Values estimated by a neural network for known or invented materials (not first-principles results).

[ML-r2SCAN] Ba5BAuO8 (R-3, No. 148), T = 300 K: four-phonon percentage of the total scattering rate of heat-carrying phonons = 8.9
[ML-r2SCAN] CaBi2ZrS6 (P21/m), at 300 K: four-phonon percentage of the total scattering rate of heat-carrying phonons = 9.7
[ML-r²SCAN+U] YCoO3 (P6_3cm, No. 185), T = 300 K: four-phonon percentage of the total scattering rate of heat-carrying phonons = 2.62
[ML-r²SCAN+rVV10] YBiOSe2 (P4/nmm), at 300 K: four-phonon percentage of the total scattering rate of heat-carrying phonons = 10.5
[ML-r²SCAN+U] NiGeH6 (Pm), at 300 K: four-phonon percentage of the total scattering rate of heat-carrying phonons = 16.7
[ML-r2SCAN] MgBi2S4 (P2/m), at 300 K: four-phonon percentage of the total scattering rate of heat-carrying phonons = 9.3
[ML-r2SCAN] Cd3Hg2TeS7 (P-43m), at 300 K: four-phonon percentage of the total scattering rate of heat-carrying phonons = 25.9
[ML-r2SCAN] Cs2LiPO4 (F-43m, No. 216), T = 300 K: four-phonon percentage of the total scattering rate of heat-carrying phonons = 16.7
[ML-r²SCAN+U] V2W3O14 (P2_1/c, No. 14), T = 300 K: four-phonon percentage of the total scattering rate of heat-carrying phonons = 12.4
[ML-r2SCAN] Al2(CN2)3 (R-3c), at 300 K: four-phonon percentage of the total scattering rate of heat-carrying phonons = 13.3
[ML-r²SCAN+U] MgSr2Fe2O6 (I4/mmm, No. 139), T = 300 K: four-phonon percentage of the total scattering rate of heat-carrying phonons = 11.1
[ML-r2SCAN] In2UGeSe4 (I-4), at 300 K: four-phonon percentage of the total scattering rate of heat-carrying phonons = 19.9
[ML-r²SCAN+U] Ba3FeO4 (R-3, No. 148), T = 300 K: four-phonon percentage of the total scattering rate of heat-carrying phonons = 9.2
[ML-r2SCAN] Y2O2Se (P-3m1, No. 164), T = 300 K: four-phonon percentage of the total scattering rate of heat-carrying phonons = 4.79
[ML-r²SCAN+U] Li2CdO2 (P-3m1, No. 164), T = 300 K: four-phonon percentage of the total scattering rate of heat-carrying phonons = 8.7
[ML-r2SCAN] Mg6CdNiO8 (P4/mmm), at 300 K: four-phonon percentage of the total scattering rate of heat-carrying phonons = 6.8
[ML-r2SCAN] In4Al2O9 (P2_1/c, No. 14), T = 300 K: four-phonon percentage of the total scattering rate of heat-carrying phonons = 6.7
[ML-r²SCAN+U] Co5(P2O7)4 (P-1), at 300 K: four-phonon percentage of the total scattering rate of heat-carrying phonons = 24.3
[ML-r²SCAN+rVV10] SrAgBiS3 (P21/m), at 300 K: four-phonon percentage of the total scattering rate of heat-carrying phonons = 14.3
[ML-r2SCAN] MnSe (P-6m2, No. 187), T = 300 K: four-phonon percentage of the total scattering rate of heat-carrying phonons = 15.4
[ML-r²SCAN+rVV10] SbPS3 (C2/m, No. 12), T = 300 K: four-phonon percentage of the total scattering rate of heat-carrying phonons = 13.5
[ML-r2SCAN] HgBeSe2 (I-42d, No. 122), T = 300 K: four-phonon percentage of the total scattering rate of heat-carrying phonons = 24.6
[ML-r2SCAN] Ba5V4O15 (P-3m1), at 300 K: four-phonon percentage of the total scattering rate of heat-carrying phonons = 18.4
[ML-r2SCAN] SrGa2SiS6 (P1, No. 1), T = 300 K: four-phonon percentage of the total scattering rate of heat-carrying phonons = 14.8